# Machine-learning estimates for possibly hypothetical materials (not simulated directly)

According to ML-r2SCAN+rVV10, Ti-terminated Ti₂SC (0001) (211 MAX structure) covered by CuZn (110) (remark: this method failed a lab check) has a work of separation of 3.92 J/m2.